About these data: all values are estimated by a machine-learned model of the named method and are neither calculated nor measured. Some random noise has been added.

Using ML-predicted HSE06, we find that the binding energy (cost of moving the two defects far apart, all species neutral) for a pair of adjacent defects in CeO2 comprising substitutional Ru on the Ce site and Co at a site normally held by Ce is 0.6 eV.
Going by ML-predicted HSE06, the association energy (energy released on pairing, with all species neutral) for interstitial Mo with substitutional Si on the N site as its nearest neighbour in GaN should be 4.3 eV.
For reference, the ML-predicted HSE06 association energy (energy released on pairing, with all species neutral) for the nearest-neighbour pair of the Na_Si substitutional defect and one C atom in place of a host Ge atom in SiGe, ordered as zinc blende (the real alloy is random) is about 1.6 eV.
The defect-pair binding energy (all species neutral, positive for attraction) that ML-predicted HSE06 assigns to the La_Ge substitutional defect and a single Na interstitial on neighbouring sites in germanium is 1.7 eV.
The ML-predicted r2SCAN number for the segregation energy (energy change on moving the dopant from inside the semiconductor to its most stable interface site) of the P-on-Ge substitution at the junction of Nb3Ga and Ge(110) (remark: an idealized interface) is -1.59 eV.
The predicted neutral-state binding energy for one Na atom in an interstitial position and Au substituting for Si on neighbouring sites in silicon, using ML-predicted HSE06, is 1.7 eV.
The entry for interstitial S at the interface of Si(111) with an overlayer of TiNi2Ga (remark: an idealized interface) records the ML-predicted r2SCAN segregation energy (energy change on moving the dopant from inside the semiconductor to its most stable interface site) as -0.6 eV.
For the interface between Mg(0001) and W-ended WC(0001) (tungsten carbide structure) containing 10.6 atoms/nm² of H (remark: this method has passed no lab check, and failed one on pairs that react), the work of separation at the ML-predicted r2SCAN+rVV10 level of theory is 1.8 J/m².
At the ML-predicted HSE06 level, the neutral-state binding energy for the nearest-neighbour configuration of a vacant As site and an extra Hf atom between lattice sites in zinc-blende BAs is about 4.5 eV.
The short answer is that the ML-predicted r2SCAN interface segregation energy (referenced to the dopant inside the semiconductor, negative if the best interface site attracts it) for the Ni interstitial at the buried interface of ScSi-covered Si(111) (remark: an idealized interface) is about -1.1 eV.
In the ML-predicted r2SCAN+rVV10 description of rhombohedral trifluoride-type AlF3(01-12) coated with Cu(111), with an amount of N equivalent to 0.38 ML at the boundary (remark: this method failed a lab check: a work of adhesion's change between two substrates), the relaxed work of separation (cost per unit area of detaching the film, with the impurity on the more favourable face) is 0.47 J/m2.
Here the interstitial detachment energy (cost of moving the added interstitial far from the cluster, all species neutral) for the defect in germanium made by adding an interstitial F atom to the N4V cluster is given by ML-predicted HSE06 as 1.60 eV.
For Ag(001) bonded to C49-type TiSi2(111) with S at 2.9 atoms per nm² in between (remark: not checked against measurements), we find the ML-predicted r2SCAN impurity-modified work of separation to be about 0.9 J/m².
ML-predicted r2SCAN+rVV10 predicts the relaxed work of adhesion for TiSi2(111) (C49 structure) covered first with H impurities at 4.9e14 cm⁻² and then with Al3Sc(111) (remark: this method has passed no lab check, and failed one on pairs that react) to be about 1.92 J/m2.
Here the interfacial segregation energy (energy at the preferred interface site, taking the semiconductor interior as zero) for an interface between Tl and Si(001) containing N at a site normally held by Si (remark: an idealized interface) is given by ML-predicted r2SCAN as -1.9 eV.
For a single Pd interstitial at an interface site in the amorphous Y0.9Hf0.1O1.55/SiGe3(001) stack (remark: an idealized interface; a learned potential made the glass), the segregation energy expected from ML-predicted r2SCAN is about -0.50 eV.
If ML-predicted HSE06 is used for O at a site normally held by P next to interstitial vanadium in InP (remark: all defects neutral), the resulting binding energy is 1.1 eV.
